Compound & Space group & Method & Reflectance at 450 nm [%] \\
\hline
NbTa$_4$ & P4mm, #99 & ML-r2SCAN meta-GGA & 44.8 \\
Al$_3$NiZr$_2$ & R$\bar{3}$m, #166 & ML-r²SCAN+rVV10 & 48.7 \\
Mn3NbSi3Pt15 & P4/mmm & ML-r2SCAN meta-GGA & 58.6 \\
Sr2Pd2Al3 & C2/m & ML-r2SCAN meta-GGA & 46.2 \\
RhIrNi$_8$In$_5$Zr$_{10}$ & Imm2, #44 & ML-r2SCAN meta-GGA & 51.0 \\
La2ScTe2 & P4/mbm & ML-r2SCAN meta-GGA & 27.8 \\
Al$_6$Os$_5$Au & Immm, #71 & ML-r2SCAN meta-GGA & 39.3 \\
Ni$_3$Co$_2$Mn$_2$BaGe$_3$ & I4/mmm, #139 & ML-r2SCAN meta-GGA & 45.0 \\
PtYbSi & Pnma, #62 & ML-r2SCAN meta-GGA & 41.9 \\
Au$_6$ZrY & Pmm2, #25 & ML-r2SCAN meta-GGA & 43.4 \\
Ca$_2$Zr$_3$Si$_{16}$Pd$_{10}$Pt$_{18}$ & I4mm, #107 & ML-r2SCAN meta-GGA & 47.4 \\
ScSrS$_2$ & R3m, #160 & ML-r2SCAN meta-GGA & 11.3 \\